Within ML-DFT-r2SCAN, Cu1 Pt4 [P-3m1] is found to have a Drude plasma frequency of 6.99 eV. Within ML-r²SCAN+rVV10, Ta6SbMo6AsS12 [P21/c] is found to have a Drude plasma frequency of 1.71 eV. Ge2 La5 Pd1 [Pbam] was studied in ML-DFT-r2SCAN, where its Drude plasma frequency equals 1.63 eV. Within ML-DFT-r2SCAN, Be2 Hf1 Pd4 Zr1 [P-6m2] is found to have a Drude plasma frequency of 4.67 eV. Nb3 O4 P1 Sc9 Th3 [R3m] was studied in ML-DFT-r2SCAN, where its r2SCAN plasma frequency equals 1.99 eV. Within ML-DFT-r2SCAN, U3Nb6Zn4Si7 [C2/m] is found to have a Drude plasma frequency of 1.61 eV. Within ML-DFT-r2SCAN, Ir2 V1 Zr5 [P-4m2] is found to have a Drude plasma frequency of 2.47 eV. CeIrZn12 [Amm2] was studied in ML-DFT-r2SCAN, where its Drude plasma frequency equals 3.33 eV. Within ML-DFT-r2SCAN, B3 Co1 Pd6 [P63mc] is found to have a Drude plasma frequency of 3.40 eV. Al2 In1 O1 Sr1 [P4/mmm] was studied in ML-r²SCAN+rVV10, where its Drude plasma frequency equals 4.51 eV. Within ML-DFT-r2SCAN, Ca3 Ge3 Pd2 Sr11 [C2/m] is found to have a Drude plasma frequency of 1.38 eV. Be4 Ga2 Ni1 [R-3m] was studied in ML-DFT-r2SCAN, where its Drude plasma frequency equals 5.65 eV.